{"compound": "amorphous Si₀.₅₂Sr₀.₄₁Ti₀.₀₇O₁.₅₉", "method": "ML-DFT-r2SCAN", "remark": "a learned potential made the glass", "predicted E_g including tail states [eV]": 3.52}